Calculated results with some random noise added

At the approximate HSE06 level, the Ge_Si-K_i complex in α-quartz SiO2 (remark: the host may rearrange around Ge_Si–K_i(-1)) shows a transition level for +1/-1 relative to the VBM of 4.89 eV.